Learned estimates of DFT results for materials that may not exist:

ML-r²SCAN gives the orthorhombic NaLaP2O7 (010) surface in Pmn21, orthorhombic an E_vac − E_VBM of 6.7 eV.
ML-r²SCAN predicts that the (10-11) surface of GaAlSi2Se2 in P-3m1 has an E_vac − E_VBM of 5.2 eV.